{"formula": "Y2HfO5", "sg": "Pnma", "xc": "ML-DFT (r2SCAN)", "shear modulus G [GPa]": 80}
{"formula": "ordered BaSn0.5Ge0.5", "sg": "P21/m", "xc": "ML-DFT (r2SCAN)", "shear modulus G [GPa]": 19.5}
{"formula": "Ir19Li17Ga25", "sg": "Imm2", "xc": "ML-DFT (r2SCAN)", "shear modulus G [GPa]": 65}
{"formula": "Li6ZnZr3Ge2O8(AsO4)4", "sg": "P1", "xc": "ML-r2SCAN+rVV10", "shear modulus G [GPa]": 47.6}